Within ML-r2SCAN+rVV10 with HSE06 band edges, Ag(001) on MoO3(100) (molybdite structure) is found to have an electron barrier of 0.4 eV.
Mg6CoO8 (Fm-3m) was studied in ML-r2SCAN+U, where its energy of formation equals -2.6 eV per atom.
a TiN (001)/K-terminated KMgF3 (001) stack was studied in ML-r2SCAN+rVV10 (remark: this method failed a lab check), where its work of separation equals 0.3 J/m².
TaSi2PH2O10 (C2/c) was studied in ML-DFT (r2SCAN), where its electronic permittivity equals 2.8.
A (001) slab of CaZr2F6 (P-1) (from the bulk band edges) was studied in ML-hybrid DFT (HSE06), where its ionization potential equals 3.8 eV.
Hf3Rh5 on AlGaAs2(001) was studied in ML-r2SCAN with HSE06 band edges (remark: this method failed a lab check), where its electron barrier equals 0.9 eV.
The (110) surface of Ga4Co21Mo2Ir3 (Pm-3) was studied in ML-DFT (PBEsol), where its work function equals 4.7 eV.
amorphous La0.4N0.15H0.45 (density 1.639 g/cm³) was studied in ML-r2SCAN+rVV10 (remark: a learned potential made the glass), where its Young's modulus equals 44 GPa.
Within ML-DFT (r2SCAN), an isolated V solute atom in body-centered tetragonal In is found to have a heat of solution from its element of 0.8 eV.
Ru3Se on amorphous SiO2 was studied in ML-DFT (r2SCAN) (remark: a learned potential made the glass; this method failed a lab check), where its effective work function equals 4.4 eV.
amorphous Co45Bi27La16Ti12 oxide was studied in ML-r2SCAN+rVV10 (remark: a learned potential made the glass), where its density equals 6.7 g/cm³.
An isolated Si solute atom in Sn (I4_1/amd) was studied in ML-DFT (r2SCAN), where its heat of solution from its element equals 0.9 eV.